# Estimates from a network trained on simulations for possibly hypothetical materials

ML-r2SCAN+rVV10 run on LaCd(110) (Pm-3m)/Sr2TiO4(001) (I4/mmm) junction (remark: this method failed a lab check) finished: work of separation = 1.36 J/m²